# A fitted model's guesses for real and hypothetical materials

Ca2LaSbO6 (C2/c) / ML-DFT (r2SCAN) / low-frequency dielectric constant 18
Dy₃Lu₁₃O₂₄ (#1) / ML-r2SCAN and HSE06 / low-frequency dielectric constant 12
BaTi₂(Bi₂O₇)₂ (#15) / ML-r2SCAN+U and HSE06 / low-frequency dielectric constant 28
Rb2CdO2 (P2/c) / ML-DFT (r2SCAN) / low-frequency dielectric constant 10
Ba₃U₂PuO₉ (#12) / ML-r2SCAN+U and HSE06 / low-frequency dielectric constant 25
MoTe₆IF₆ (#2) / ML-r2SCAN+U+rVV10 and HSE06 / low-frequency dielectric constant 15
Na₈HfSi₆O₁₈ (#166) / ML-DFT (r2SCAN) / low-frequency dielectric constant 8
La₂Cu(TeO₃)₄ (#14) / ML-r2SCAN and HSE06 / low-frequency dielectric constant 13
Hg2CdO2 (R-3m) / ML-DFT (r2SCAN) / low-frequency dielectric constant 13
NbH₆C₆S₂N₃ (#198) / ML-DFT (r2SCAN) / low-frequency dielectric constant 5.4
Mg₃TiO₄F₂ (#62) / ML-DFT (r2SCAN) / low-frequency dielectric constant 10
Cu₂SiSe₂Po (#36) / ML-DFT (r2SCAN) / low-frequency dielectric constant 15